Surrogate-model predictions

C (space group Fd-3m), defect pair of a substitutional copper dopant and the vanadium interstitial
functional: ML-predicted hybrid DFT (HSE06)
E_bind (p-type limit, EF = Ev, > 0 is attractive): 2.86 eV

cassiterite (SnO2), single Li atom replacing Sn adjacent to Ti substituting for Sn
functional: surrogate HSE06
binding energy for Li_Sn(0) + Ti_Sn(0) → Li_Sn–Ti_Sn(0): 0.89 eV

Si-I, one Cr atom in an interstitial position as a nearest neighbour of the Cr interstitial
functional: surrogate HSE06
binding energy of the complex formed via Cr_i(0) + Cr_i(0) → Cr_i–Cr_i(0): 0.98 eV

wurtzite AlN (space group P63mc), Re on Al's site next to Te on N's site
functional: ML-HSE06
binding energy for all-neutral constituents: 2.37 eV

β-Si3N4, Li interstitial beside a P_Si substitution
functional: estimated HSE06
binding energy, neutral complex from neutral partners: 3.55 eV

germanium, 1NN complex of Zn occupying one Ge site with the C_Ge substitutional defect
functional: ML-HSE06
binding energy of the neutral pair: 0.4 eV

InGaZnO4 (space group P2/m), Fe on In's site next to Ga on In's site, an ordered alloy
functional: ML-estimated HSE06
stabilization energy of the pair in Fe_In(+1) + Ga_In(0) → Fe_In–Ga_In(+1): 0.08 eV

2H-MoS2 (space group P63/mmc), complex of Ba on the Mo site and Si replacing a S atom
functional: surrogate HSE06
binding energy (positive if they attract) (Ba_Mo(-2) + Si_S(0) → Ba_Mo–Si_S(-2)): 0.56 eV

bixbyite In2O3, O monovacancy adjacent to an interstitial Cl atom
functional: estimated HSE06
neutral complex dissociation energy: 0.61 eV

ZB GaAs, Cu at a Ga site next to Hf in place of one Ga atom
functional: ML-HSE06
binding energy in the neutral charge state: 1.55 eV

wurtzite ZnO (space group P63mc), one Lu atom in place of a host Zn atom adjacent to In occupying one Zn site
functional: estimated HSE06
reaction energy gain for In_Zn(+1) + Lu_Zn(+1) → In_Zn–Lu_Zn(+2): -0.46 eV

β-Ga2O3, nearest-neighbour pair of Na at an interstitial site and F occupying one O site
functional: ML-estimated HSE06
energy lowering upon pairing, F_O(+1) + Na_i(+1) → F_O–Na_i(+2): -0.38 eV

4H-SiC (space group P63mc), vanadium (V, which isn't a vacancy) on Si's site next to interstitial Be
functional: estimated hybrid DFT (HSE06)
E_bind (vanadium_Si× + Beᵢ•• → (vanadium_Si–Beᵢ)••, positive if bound): 0.85 eV

baddeleyite (ZrO2), Ba on Zr's site next to Ca on Zr's site
functional: ML-predicted HSE06
binding energy associated with Ba_Zr(0) + Ca_Zr(0) → Ba_Zr–Ca_Zr(0): 1.46 eV

In0.5Ga0.5As, with In and Ga in alternate (001) planes (the real alloy is mostly random), Mg on the Ga site beside substitutional Be on the In sublattice
functional: ML-predicted HSE06
pair binding energy (Be_In(-1) + Mg_Ga(-1) + 2 h⁺ → Be_In–Mg_Ga(0)): 0.1 eV

cubic Sc2O3 (space group Ia-3), Al occupying one Sc site and P occupying one Sc site on neighbouring sites
functional: ML-estimated HSE06
neutral-state association energy: 0.4 eV

HfZrO4 (space group Pc), Zn_Zr substitution next to an extra, interstitial hydrogen atom, an ordered alloy
functional: ML-HSE06
binding energy of the complex formed via Zn_Zr(-1) + H_i(+1) → Zn_Zr–H_i(0): 0.7 eV

monoclinic HfO2 (space group P21/c), Ta_Hf-Fe_i pair
functional: ML-predicted HSE06
binding energy of the pair in charge state +3: -0.3 eV

rhombohedral LaAlO3, complex of iron in place of one lanthanum atom and substitutional silicon on the aluminum sublattice
functional: estimated HSE06
binding energy at E_F = the conduction band's bottom: 0.5 eV

α-quartz SiO2, empty O lattice site directly beside substitutional Ca on the Si site
functional: surrogate HSE06
binding energy of the pair in charge state 0: 5.56 eV

α-Al2O3, complex of one Nb atom in place of a host Al atom and the F_O substitutional defect at nearest-neighbour separation
functional: surrogate HSE06
binding energy associated with F_O(-1) + Nb_Al(-2) → F_O–Nb_Al(-3): 2.34 eV

zircon (ZrSiO4), Te substituting for O paired with a missing Si atom
functional: surrogate HSE06
binding energy at E_F = mid-gap: 4.36 eV

ceria (CeO2) (space group Fm-3m), Zr-on-Ce substitution as a nearest neighbour of substitutional Sn on the Ce site
functional: surrogate HSE06
reaction energy gain for Sn_Ce(-1) + Zr_Ce(0) → Sn_Ce–Zr_Ce(-1): 0.17 eV

zinc-blende GaP, Sn_Ga-Ti_Ga complex
functional: ML-estimated HSE06
binding energy (positive if they attract) (Sn_Ga(+1) + Ti_Ga(+1) → Sn_Ga–Ti_Ga(+2)): -0.27 eV

alpha-SnO, C_Sn-F_i complex
functional: ML-estimated HSE06
binding energy at E_F = mid-gap: 1.01 eV

rutile TiO2 (space group P42/mnm), tungsten substituting for titanium beside tungsten replacing a titanium atom
functional: estimated HSE06
binding energy in the neutral charge state: 0.18 eV

cuprite Cu2O, Na_Cu-W_Cu complex
functional: ML-estimated HSE06
E_B (neutral): 0.12 eV

wurtzite GaN, F at a N site next to a Re atom occupying a Ga site
functional: estimated HSE06
binding energy evaluated at the conduction band's bottom: 1.12 eV

zinc-blende ZnTe, Ga on Zn's site next to Ge on Zn's site
functional: estimated HSE06
binding energy evaluated at mid-gap: 0.2 eV

2H-WS2 (space group P63/mmc), first-neighbour pair formed by Ca occupying one W site and an extra C atom between lattice sites
functional: surrogate HSE06
fixed-charge binding energy (q = +1): 2.2 eV

zinc-blende InP, Mg_In-Cl_i complex
functional: ML-estimated HSE06
binding energy (positive if they attract) (between neutral defects): 1.74 eV

SiGe, ordered as zinc blende (the real alloy is random), O-on-Si substitution next to a vacancy on the Si sublattice
functional: ML-HSE06
fixed-charge binding energy (q = +1): 1.33 eV